The numbers that follow are not calculations or measurements: all are machine-learned estimates of what the specified method would give. Some random noise has been added.

Within ML-predicted HSE06, the pairwise binding energy for interstitial B and a single Fe interstitial side by side in germanium (remark: all defects neutral) comes to 1.92 eV.
For F at an interstitial site attached to a monovacancy with two P substituted in its first shell in germanium, ML-predicted HSE06 gives the incremental binding energy (separate cluster and interstitial minus the combined complex, all neutral) as 1.4 eV.
Next is a defect pair in SiGe (F-43m) with the B_Si substitutional defect next to one Sr atom in place of a host Si atom, where ML-predicted HSE06 puts the neutral-pair binding energy (positive when the pair is more stable than its separate neutral parts) at 0.4 eV.
Density functional theory with ML-predicted HSE06 puts the incremental binding energy (separate cluster and interstitial minus the combined complex, all neutral) for interstitial Ru trapped by the dopant-decorated vacancy Mg3V in germanium at 1.9 eV.
ML-predicted HSE06 predicts the trap binding energy (last interstitial only, all species neutral, positive if trapped) for an extra Nb atom between lattice sites attached to a monovacancy with three Se substituted in its first shell in germanium to be 1.8 eV.
